Machine-learning estimates for known or invented materials (not first-principles results).

ML-r2SCAN predicts that Cu2Pd in C2/m has a formation energy of -0.09 eV/atom.

ML-r2SCAN+rVV10 gives a-In21Se79 (at.%) (remark: a learned potential made the glass) a density of 4.95 g/cm³.